Surrogate-model predictions

Within ML-predicted r²SCAN+rVV10, a HfO$_2$ (001) (P4$_2$/nmc)/Y$_3$TaO$_7$ (010) (C222$_1$) junction is found to have a W$_{sep}$ of 1.9 J/m².
Within ML-predicted r²SCAN+rVV10, P6/mmm YCu5(0001) on Pm-3m FeNi3(111) is found to have a W$_{sep}$ of 3.86 J/m².
Within ML-predicted r²SCAN+rVV10, Al(001) on B-ended ScB2(11−21) (aluminium diboride structure) (remark: this method has passed no lab check, and failed one on pairs that react) is found to have a W$_{sep}$ of 2.95 J/m².
Within ML-predicted r²SCAN+rVV10, a HfO$_2$ (111) (Fm-3m)/MoS$_2$ (0001) (R3m) junction is found to have a W$_{sep}$ of 0.38 J/m².
Within ML-predicted r²SCAN+rVV10, Al (111) bonded to Ta$_2$B (101) (remark: this method has passed no lab check, and failed one on pairs that react) is found to have a W$_{sep}$ of 3.69 J/m².
a Ti (0001) (P6$_3$/mmc)/CaZnF$_4$ (101) (I4$_1$/a) junction was studied in ML-predicted r²SCAN+rVV10 (remark: this method failed a lab check: work of separation), where its W$_{sep}$ equals 2.76 J/m².
Within ML-predicted r²SCAN+rVV10, Pm-3m LaB6(111) on I41/amd YPO4(110) (remark: this method failed a lab check: work of separation) is found to have a W$_{sep}$ of 0.91 J/m².
P63/mmc Mg(10-11) on P63/mmc Lu(10-10) was studied in ML-predicted r²SCAN+rVV10, where its W$_{sep}$ equals 2.01 J/m².
a NaInS$_2$ (10-14) (R-3m)/PbSe (100) (Fm-3m) junction was studied in ML-predicted r²SCAN+rVV10, where its W$_{sep}$ equals 0.39 J/m².
F-43m CuI(110) on Pnma Sr3GeO(100) was studied in ML-predicted r²SCAN+rVV10, where its W$_{sep}$ equals 0.63 J/m².
Within ML-predicted r²SCAN+rVV10, an YIr$_2$ (111) (Fd-3m)/In (001) (I4/mmm) junction is found to have a W$_{sep}$ of 2.91 J/m².
a Ni$_3$Sn$_4$ (001) (C2/m)/Ca$_3$WO$_6$ (10-1) (P2$_1$/c) junction was studied in ML-predicted r²SCAN+rVV10 (remark: this method failed a lab check: work of separation), where its W$_{sep}$ equals 1.01 J/m².
Within ML-predicted r²SCAN+rVV10, a Ta$_2$C (01-11) (P-3m1)/La$_{10}$Si$_8$O$_3$ (10-10) (P6/mmm) junction is found to have a W$_{sep}$ of 2.47 J/m².
Within ML-predicted r²SCAN+rVV10, Al3Sc(111) on MgF2(100) (rutile structure) (remark: this method failed a lab check: a work of adhesion's change between two substrates) is found to have a W$_{sep}$ of 0.33 J/m².
Within ML-predicted r²SCAN+rVV10, a HfSe$_3$ (001) (P2$_1$/m)/HfO$_2$ (001) (P4$_2$/nmc) junction is found to have a W$_{sep}$ of 0.35 J/m².
a LaRh$_2$ (100) (Fd-3m)/TiP$_2$S$_6$ (100) (Fdd2) junction was studied in ML-predicted r²SCAN+rVV10 (remark: this method failed a lab check: work of separation), where its W$_{sep}$ equals 2.16 J/m².